According to ML-r2SCAN+rVV10, the (001) surface plane of BiSbBr8 in P-1, no. 2 has an ionisation energy of 7.39 eV.
At the ML-r2SCAN with HSE06 band edges level, interstitial H in Ru2Ge3 in Pbcn (in the growth that favours it most) (remark: further charges may be stable) shows a formation energy for EF in the middle of the band gap of 1.35 eV.
According to ML-r2SCAN+rVV10, non-crystalline Se-Ge-Sn-Si (28 at.% Ge, 21 at.% Sn and 15 at.% Si, balance Se) (remark: a learned potential made the glass) has a modulus of elasticity of 38.8 GPa.
At the ML model of a dielectric-dependent hybrid with spin–orbit coupling level, the Ag0.5K0.5TaO3/PbGe0.75Zr0.25O3 heterojunction, pseudomorphic on CaTiO3(001) (remark: this method failed a lab check) shows a conduction band step from K0.5Ag0.5TaO3 to PbZr0.25Ge0.75O3 of 0.32 eV.
According to ML-r2SCAN+rVV10, Ti2CCl2/ML bismuth oxyiodide has a Wad (unrelaxed) of 0.23 J/m^2.
According to ML-DFT (r2SCAN), MgAgIn in P63/mmc, no. 194 has an elastic shear modulus of 19.9 GPa.
According to ML-HSE06 with spin–orbit coupling, In0.1875Al0.8125As/InP on In0.25Al0.75As(001) (remark: this method failed a lab check) has a conduction band step from In0.1875Al0.8125As to InP of -0.49 eV.
According to ML-r2SCAN+rVV10, NaYb2V3O8 in C2/m, no. 12 has a heat of formation of -2.92 eV atom⁻¹.
At the ML-r2SCAN+rVV10 level, MgHg2Te3 in P3m1, no. 156 shows a heat of formation of -0.43 eV atom⁻¹.
According to ML-hybrid DFT (HSE06), the (31-3) surface plane of Nd3Mn2Fe6MoO15 in P1, no. 1 (from the bulk band edges) (remark: 4f levels left out) has an ionisation energy of 4.51 eV.
At the ML-HSE06 with spin–orbit coupling level, the zinc oxide/Ga0.75Al0.25N heterojunction, pseudomorphic on ZnO(0001) (remark: this method failed a lab check) shows a conduction band step from ZnO to Al0.25Ga0.75N of 0.59 eV.
According to ML-DFT (r2SCAN), the osmium diboride/4H-SiC(000-1) metal-semiconductor junction has an interfacial energy of 1.88 J/m^2.